Rough figures, taken from calculations and perturbed at random.

The approximate r2SCAN (VASP, relaxed) data give the energy change on segregation from the bulk for As for Si in plane 1 (site 3, with 2 Ti, 2 Ge and 2 Si as neighbours) at a contact of amorphous Ti0.33(Si,Ge)0.67 on Si0.5Ge0.5, sample 4 as -0.52 eV.
Evaluating the substitutional impurity energy in the seventh atomic plane of germanium, referenced to the principal interface site for Tl in place of Ge at the interface of GaAs on Ge(001) (1.55×10¹⁴ per cm²) with approximate r2SCAN meta-GGA gives about 0.6 eV.
The approximate LDA (VASP, on a learned potential's structure, mesh ang: 32) data give the grain boundary segregation energy per defect for Rh Σ11(113) GB + P_Rh at the loose site as -1.02 eV.
The metastable (+3/+2) charge transition level above the VBM that approximate r2SCAN meta-GGA assigns to the C<sub>O</sub>-Hf<sub>In</sub> complex in bixbyite In<sub>2</sub>O<sub>3</sub> (remark: C_O–Hf_In(+2) has rearranged away from the named sites) is about 0.86 eV.
The approximate r2SCAN meta-GGA number for the minimum computed energy of the pair at 4.34 Å relative to the pair at its shortest separation (total charge 0) of the F<sub>O</sub>-Sc<sub>Hf</sub> complex in ferroelectric orthorhombic HfO<sub>2</sub> is 0.4 eV.
With the approximate HSE06 hybrid DFT functional, the metastable (-1/-2) charge transition level below the CBM for the Sc<sub>Hf</sub>-Vac<sub>O</sub> complex in ferroelectric orthorhombic HfO<sub>2</sub> works out to about 0.20 eV.
Within the approximate HSE06 hybrid DFT approximation, the E<sub>bind</sub> (Fermi energy at the conduction band edge, positive means attraction) for the Si<sub>Al</sub>-Ti<sub>Al</sub> complex in AlN takes the value about 0.9 eV.
